Within ML-r²SCAN with HSE06's shift, a-LaNbHfOx (La:Nb:Hf = 44:33:23) (remark: a learned potential made the glass; this method failed a lab check) is found to have an estimated Tauc band gap of 4.66 eV. a-ZrHfTaOx (Zr:Hf:Ta = 68:26:6) was studied in ML-r²SCAN with HSE06's shift (remark: a learned potential made the glass; this method failed a lab check), where its estimated Tauc band gap equals 5.04 eV. Within ML-r²SCAN with HSE06's shift, a-Ge–Si–Se (21 at.% Ge, 11 at.% Si and 68 at.% Se) (remark: a learned potential made the glass; this method failed a lab check) is found to have an estimated Tauc band gap of 1.69 eV. amorphous Al82Si15Ti3 oxide was studied in ML-r²SCAN with HSE06's shift (remark: a learned potential made the glass; this method failed a lab check), where its estimated Tauc band gap equals 4.49 eV. a-Si–Se–S (5 at.% Si, 53 at.% Se and 42 at.% S) was studied in ML-r²SCAN with HSE06's shift (remark: a learned potential made the glass; this method failed a lab check), where its estimated Tauc band gap equals 1.77 eV. Within ML-r²SCAN with HSE06's shift, a-HfTiNbOx (Hf:Ti:Nb = 52:24:24) (remark: a learned potential made the glass; this method failed a lab check) is found to have an estimated Tauc band gap of 4.23 eV. a-AlSiCaOx (Al:Si:Ca = 42:41:17) was studied in ML-r²SCAN with HSE06's shift (remark: a learned potential made the glass; this method failed a lab check), where its estimated Tauc band gap equals 6.37 eV. Within ML-r²SCAN with HSE06's shift, amorphous Na62Al38 oxynitride with 30% N (remark: a learned potential made the glass; this method failed a lab check) is found to have an estimated Tauc band gap of 3.17 eV. Within ML-r²SCAN with HSE06's shift, a-Sb–Te–Se (14 at.% Sb, 10 at.% Te and 76 at.% Se) (remark: a learned potential made the glass; this method failed a lab check) is found to have an estimated Tauc band gap of 1.07 eV. a-Al-O-N (N/(N+O) = 0.23) was studied in ML-r²SCAN with HSE06's shift (remark: a learned potential made the glass; this method failed a lab check), where its estimated Tauc band gap equals 4.68 eV. a-TaCaTiOx (Ta:Ca:Ti = 61:25:14) was studied in ML-r²SCAN with HSE06's shift (remark: a learned potential made the glass; this method failed a lab check), where its estimated Tauc band gap equals 4.54 eV. Within ML-r²SCAN with HSE06's shift, amorphous Mg15Se41Sb44 (remark: a learned potential made the glass; this method failed a lab check) is found to have an estimated Tauc band gap of 1.01 eV. Within ML-r²SCAN with HSE06's shift, a-In–Ge–Sb–Se (6 at.% In, 52 at.% Ge, 25 at.% Sb and 17 at.% Se) (remark: a learned potential made the glass; this method failed a lab check) is found to have an estimated Tauc band gap of 0.27 eV. a-HfNbOx (Hf:Nb = 64:36) was studied in ML-r²SCAN with HSE06's shift (remark: a learned potential made the glass; this method failed a lab check), where its estimated Tauc band gap equals 4.33 eV. a-PZrHfOx (P:Zr:Hf = 58:25:17) was studied in ML-r²SCAN with HSE06's shift (remark: a learned potential made the glass; this method failed a lab check), where its estimated Tauc band gap equals 5.81 eV. Within ML-r²SCAN with HSE06's shift, a-Si–Sb–Se (16 at.% Si, 9 at.% Sb and 75 at.% Se) (remark: a learned potential made the glass; this method failed a lab check) is found to have an estimated Tauc band gap of 1.63 eV. Within ML-r²SCAN with HSE06's shift, amorphous Ta79Hf13Sc8 oxide (remark: a learned potential made the glass; this method failed a lab check) is found to have an estimated Tauc band gap of 4.72 eV. Within ML-r²SCAN with HSE06's shift, a-TiSiLuOx (Ti:Si:Lu = 47:35:18) (remark: a learned potential made the glass; this method failed a lab check) is found to have an estimated Tauc band gap of 4.38 eV. a-TaHfLaOx (Ta:Hf:La = 53:31:16) was studied in ML-r²SCAN with HSE06's shift (remark: a learned potential made the glass; this method failed a lab check), where its estimated Tauc band gap equals 4.89 eV. amorphous B66Ba23Cu11 oxide was studied in ML-r²SCAN with HSE06's shift (remark: a learned potential made the glass; this method failed a lab check), where its estimated Tauc band gap equals 4.78 eV. amorphous Al60Si25Hf10La5 oxide was studied in ML-r²SCAN with HSE06's shift (remark: a learned potential made the glass; this method failed a lab check), where its estimated Tauc band gap equals 6.31 eV. a-ZrSrOx (Zr:Sr = 68:32) was studied in ML-r²SCAN with HSE06's shift (remark: a learned potential made the glass; this method failed a lab check), where its estimated Tauc band gap equals 5.25 eV. Within ML-r²SCAN with HSE06's shift, a-LaZrNbLuOx (La:Zr:Nb:Lu = 60:15:13:12) (remark: a learned potential made the glass; this method failed a lab check) is found to have an estimated Tauc band gap of 4.69 eV. amorphous Si40Ca28B21Ti11 oxide was studied in ML-r²SCAN with HSE06's shift (remark: a learned potential made the glass; this method failed a lab check), where its estimated Tauc band gap equals 4.61 eV. Within ML-r²SCAN with HSE06's shift, amorphous Cr55Ge31Si14 oxide (remark: a learned potential made the glass; this method failed a lab check) is found to have an estimated Tauc band gap of 3.97 eV. Within ML-r²SCAN with HSE06's shift, amorphous scandium yttrium oxide (Y/(Sc+Y) = 0.45) (remark: a learned potential made the glass; this method failed a lab check) is found to have an estimated Tauc band gap of 5.38 eV. Within ML-r²SCAN with HSE06's shift, amorphous Ti82W18 oxide (remark: a learned potential made the glass; this method failed a lab check) is found to have an estimated Tauc band gap of 3.96 eV. Within ML-r²SCAN with HSE06's shift, a-Si-Al-B-Ca-O-N (cation ratio Si:Al:B:Ca = 64:16:10:10, N/(N+O) = 0.43) (remark: a learned potential made the glass; this method failed a lab check) is found to have an estimated Tauc band gap of 5.24 eV. Within ML-r²SCAN with HSE06's shift, a-Y-Lu-O-N (cation ratio Y:Lu = 70:30, N/(N+O) = 0.16) (remark: a learned potential made the glass; this method failed a lab check) is found to have an estimated Tauc band gap of 3.55 eV. a-SiScOx (Si:Sc = 61:39) was studied in ML-r²SCAN with HSE06's shift (remark: a learned potential made the glass; this method failed a lab check), where its estimated Tauc band gap equals 6.09 eV. Within ML-r²SCAN with HSE06's shift, amorphous W65Al23Mo12 oxide (remark: a learned potential made the glass; this method failed a lab check) is found to have an estimated Tauc band gap of 4.11 eV. a-BiPbTaOx (Bi:Pb:Ta = 47:31:22) was studied in ML-r²SCAN with HSE06's shift (remark: a learned potential made the glass; this method failed a lab check), where its estimated Tauc band gap equals 3.31 eV.